Estimated by a model fitted to DFT

the hexagonal Ti5Si3 (10-11)/tetragonal BaSe3 (101) interface was studied in surrogate r2SCAN+rVV10 (remark: this method failed a lab check: work of separation), where its W_sep equals 3.34 J/m2.
the orthorhombic Ag2O3 (010)/cubic Cs2TeCl6 (110) interface was studied in surrogate r2SCAN+rVV10, where its W_sep equals 0.56 J/m2.
Within surrogate r2SCAN+rVV10, F-43m GaN(111)A on R-3m NaRhO2(0001) is found to have a W_sep of 1.18 J/m2.
Within surrogate r2SCAN+rVV10, the hexagonal La (0001)/hexagonal LaSeF (10-12) interface (remark: this method failed a lab check: work of separation) is found to have a W_sep of 1.41 J/m2.